Estimates for ideal, clean interfaces

rhombohedral PdCoO₂ (0001) on tetragonal HgI₂ (001) by ML-r²SCAN+rVV10 (remark: this method failed a lab check: work of separation) -> work of separation 1.85 J/m²
Cr(110) on Ta2Si(101) (CuAl2 structure) by ML-r²SCAN+rVV10 (remark: this method has passed no lab check, and failed one on pairs that react) -> work of separation 4.66 J/m²
hexagonal Co (0001) on rhombohedral KErTe₂ (112̄0) by ML-r²SCAN+rVV10 (remark: this method failed a lab check: work of separation) -> work of separation 1.37 J/m²
F-43m TbNiSb(100) on Fm-3m BaS(100) by ML-r²SCAN+rVV10 -> work of separation 1.26 J/m²
rhombohedral LaAlO₃ (011̄2) on cubic Cs₂SnCl₆ (100) by ML-r²SCAN+rVV10 -> work of separation 0.37 J/m²
Mo-terminated A15-structured Mo₃Si (110)/RuAl (110) interface by ML-r²SCAN+rVV10 (remark: this method has passed no lab check, and failed one on pairs that react) -> work of separation 4.39 J/m²
cubic HoTl (111) on trigonal BaMg₂P₂ (0001) by ML-r²SCAN+rVV10 (remark: this method failed a lab check: work of separation) -> work of separation 1.37 J/m²
P4/mmm TiAl(110) on Cmcm ZrSi2(010) by ML-r²SCAN+rVV10 -> work of separation 3.69 J/m²
Chevrel-phase Mo₃Te₄ (011̄2) on orthorhombic Pb₃O₄ (100) by ML-r²SCAN+rVV10 (remark: this method failed a lab check: work of separation) -> work of separation 0.45 J/m²
antiperovskite Ti₃AlN (100) on cubic NbO (110) by ML-r²SCAN+rVV10 -> work of separation 2.27 J/m²
cubic TaN (100) on rhombohedral HgIn (101̄4) by ML-r²SCAN+rVV10 -> work of separation 1.37 J/m²
Pm-3m HfRu(111) on Fd-3m LaRu2(111) by ML-r²SCAN+rVV10 -> work of separation 3.7 J/m²
bcc W (100) on tetragonal Nb₅Si₃ (100) by ML-r²SCAN+rVV10 -> work of separation 5.03 J/m²
bcc Cr (110) on hexagonal NbAu₂ (101̄0) by ML-r²SCAN+rVV10 -> work of separation 4.27 J/m²
hexagonal LiPd (101̄1) on orthorhombic P₂O₅ (100) by ML-r²SCAN+rVV10 (remark: this method failed a lab check: work of separation) -> work of separation 0.84 J/m²
Pm-3m TmAu(100) on Cmcm Ca3VN3(100) by ML-r²SCAN+rVV10 (remark: this method failed a lab check: work of separation) -> work of separation 1.56 J/m²
hexagonal Co (101̄0) on tetragonal BaMoO₄ (112) by ML-r²SCAN+rVV10 (remark: this method failed a lab check: work of separation) -> work of separation 0.9 J/m²
cubic Co₂MnGa (110) on cubic Rb₂O (110) by ML-r²SCAN+rVV10 (remark: this method failed a lab check: work of separation) -> work of separation 1.37 J/m²
cubic ZrRu (110) on orthorhombic SrZrO₃ (001) by ML-r²SCAN+rVV10 (remark: this method failed a lab check: work of separation) -> work of separation 2.38 J/m²
Rh(001) on TaN-ended TaN(11−21) (ε-TaN structure) by ML-r²SCAN+rVV10 (remark: this method has passed no lab check, and failed one on pairs that react) -> work of separation 4.33 J/m²
orthorhombic PtGe₂ (110) on zinc-blende ZnTe (100) by ML-r²SCAN+rVV10 (remark: this method failed a lab check: work of separation) -> work of separation 0.66 J/m²
Pm-3m YMg(100) on P2/c InTaO4(110) by ML-r²SCAN+rVV10 (remark: this method failed a lab check: work of separation) -> work of separation 3.31 J/m²
Pt(111) on RhSi(001) (FeSi structure) by ML-r²SCAN+rVV10 (remark: this method has passed no lab check, and failed one on pairs that react) -> work of separation 3.5 J/m²
hexagonal ZrB₂ (101̄1) on rhombohedral PtTe (0001) by ML-r²SCAN+rVV10 -> work of separation 1.34 J/m²